According to ML-r²SCAN+rVV10, single-layer GeSe/PdBi2 has a unrelaxed work of separation of 0.45 J/m².
According to ML-r²SCAN+rVV10, monolayer ZrSe3 on Ir(110) has a unrelaxed work of separation of 2.65 J/m².
At the ML-r²SCAN+rVV10 level, single-layer SnS/As(0001) shows a unrelaxed work of separation of 0.34 J/m².
According to ML-r²SCAN+rVV10, single-layer GaTe/Ca2N has a unrelaxed work of separation of 1.48 J/m².
According to ML-r²SCAN+rVV10, single-layer TiS3/TaSe2 has a unrelaxed work of separation of 0.29 J/m².
According to ML-r²SCAN+rVV10, monolayer GaS on Ag(100) has a unrelaxed work of separation of 0.47 J/m².
At the ML-r²SCAN+rVV10 level, monolayer PtTe2 on NbC(100) shows a unrelaxed work of separation of 0.88 J/m².
At the ML-r²SCAN+rVV10 level, monolayer MoTe2 on NbN(100) shows a unrelaxed work of separation of 1.15 J/m².
At the ML-r²SCAN+rVV10 level, monolayer MoSi2N4 on NbC(100) shows a unrelaxed work of separation of 0.46 J/m².
According to ML-r²SCAN+rVV10, monolayer PtS2 on Zn(0001) has a unrelaxed work of separation of 0.58 J/m².
At the ML-r²SCAN+rVV10 level, single-layer antimonene/TaN(110) shows a unrelaxed work of separation of 2.48 J/m².
According to ML-r²SCAN+rVV10, single-layer arsenene/ZrN(100) has a unrelaxed work of separation of 1.34 J/m².
According to ML-r²SCAN+rVV10, single-layer Bi2Se3/Cr(110) has a unrelaxed work of separation of 5.02 J/m².
At the ML-r²SCAN+rVV10 level, monolayer MoS2 on PdBi2 shows a unrelaxed work of separation of 0.37 J/m².
According to ML-r²SCAN+rVV10, single-layer ZrSe2/PtTe has a unrelaxed work of separation of 0.30 J/m².
According to ML-r²SCAN+rVV10, single-layer HfS2/ZrSiSe has a unrelaxed work of separation of 0.25 J/m².
According to ML-r²SCAN+rVV10, monolayer BiOBr on graphite has a unrelaxed work of separation of 0.26 J/m².
At the ML-r²SCAN+rVV10 level, single-layer PdSe2/TiC(100) shows a unrelaxed work of separation of 0.98 J/m².
According to ML-r²SCAN+rVV10, single-layer BiOBr/AuIn2(111) has a unrelaxed work of separation of 0.28 J/m².
According to ML-r²SCAN+rVV10, single-layer GaS/Mg(0001) has a unrelaxed work of separation of 0.21 J/m².
At the ML-r²SCAN+rVV10 level, single-layer ZrSe2/VN(100) shows a unrelaxed work of separation of 0.73 J/m².
At the ML-r²SCAN+rVV10 level, single-layer WS2/Sb(0001) shows a unrelaxed work of separation of 0.25 J/m².
At the ML-r²SCAN+rVV10 level, monolayer GeS on Zn(10-10) shows a unrelaxed work of separation of 0.52 J/m².
At the ML-r²SCAN+rVV10 level, monolayer GaSe on TiSe2 shows a unrelaxed work of separation of 0.25 J/m².
According to ML-r²SCAN+rVV10, single-layer TiS3/Nb(110) has a unrelaxed work of separation of 6.30 J/m².
According to ML-r²SCAN+rVV10, single-layer SnS2/Ag(100) has a unrelaxed work of separation of 0.94 J/m².
According to ML-r²SCAN+rVV10, single-layer GeS/NiSi2(111) has a unrelaxed work of separation of 1.08 J/m².
According to ML-r²SCAN+rVV10, single-layer arsenene/Pb(111) has a unrelaxed work of separation of 0.41 J/m².
According to ML-r²SCAN+rVV10, single-layer Bi2Se3/PdBi2 has a unrelaxed work of separation of 0.40 J/m².
At the ML-r²SCAN+rVV10 level, single-layer PbI2/Co(0001) shows a unrelaxed work of separation of 0.59 J/m².
According to ML-r²SCAN+rVV10, single-layer HfSe2/Nb2CS2 has a unrelaxed work of separation of 0.28 J/m².